Surrogate-model predictions

theta-Al2O3 in C2/m, N_O-Sn_Al pair; estimated HSE06; binding energy (positive if they attract) (N_O(-1) + Sn_Al(+1) → N_O–Sn_Al(0)): 1.41 eV
HfZrO4 in Pc, nearest-neighbor pair of Ta at a Hf site and Sb replacing a Zr atom, an ordered alloy; estimated HSE06; energy lowering upon pairing, Sb_Zr(+1) + Ta_Hf(+1) → Sb_Zr–Ta_Hf(+2): 0.02 eV
monoclinic ZrO2 in P21/c, one Ba atom in place of a host Zr atom next to one N atom in place of a host O atom; surrogate HSE06; pair binding energy (Ba_Zr(-2) + N_O(+2) → Ba_Zr–N_O(0)): 1.82 eV
wurtzite GaN in P63mc, Ni_Ga-Si_Ga pair; ML-predicted HSE06; charge-neutral pair binding energy: 2.73 eV
In0.5Ga0.5As, with In and Ga in alternate (001) planes (the real alloy is mostly random), F-on-As substitution as a nearest neighbour of the Mg_In substitutional defect; estimated HSE06; reaction energy gain for F_As(+2) + Mg_In(-1) → F_As–Mg_In(+1): 1.14 eV
zinc-blende InP in F-43m, Nb_In substitutional defect in the first coordination shell of Ti occupying one In site; ML-estimated HSE06; fixed-charge binding energy (q = +2): -0.17 eV
3C-SiC, nearest-neighbor pair of zinc substituting for carbon and oxygen replacing a carbon atom; surrogate HSE06; binding energy (positive if they attract) (O_C(+2) + Zn_C(0) → O_C–Zn_C(+2)): 0.99 eV
cubic BN, complex of substitutional F on the N sublattice and a V_B vacancy; ML-HSE06; binding energy for E_F pinned at the valence band's top: 1.84 eV
low quartz (SiO2), single F atom replacing O next to Sr on the Si sublattice; ML-estimated HSE06; binding energy (positive if they attract) (F_O(+1) + Sr_Si(-2) → F_O–Sr_Si(-1)): 4.32 eV
monoclinic HfO2, Ta-on-Hf substitution paired with substitutional Ti on the Hf site at nearest-neighbour distance; estimated HSE06; binding energy for all-neutral constituents: 1.16 eV
cubic GaAs, 1NN complex of one La atom in place of a host Ga atom with the Na_Ga substitutional defect; surrogate HSE06; complex binding energy for total charge -1: 0.15 eV
beta-Ga2O3 in C2/m, complex of a Mn_i interstitial and interstitial nitrogen; estimated HSE06; binding energy (positive if they attract) (Mn_i(+2) + N_i(+2) → Mn_i–N_i(+4)): -0.85 eV